Properties predicted by machine learning for real and hypothetical materials.

Task: estimate the ML-r²SCAN+rVV10 result for Si0.67Al0.2B0.13O1.02N0.55 glass (remark: a learned potential made the glass).
Answer: Young's modulus 126 GPa

Task: estimate the ML-r²SCAN result for the ZrO2–Mo3Ca interface (remark: a learned potential made the glass).
Answer: unrelaxed work of separation 2.91 J/m²